ML estimates for real and hypothetical materials (not calculations)

With ML-r2SCAN+rVV10 with HSE06 band edges, we obtain for monolayer GaTe in contact with Cd(0001) (remark: this method failed a lab check) a barrier height Φ_Bn of 0.36 eV.